{"compound": "monoclinic ScGaMo2O8", "space_group": "P2_1/c, monoclinic", "method": "ML-r²SCAN+U", "remark": "without LO-TO splitting", "highest zone-center phonon [cm⁻¹]": 864}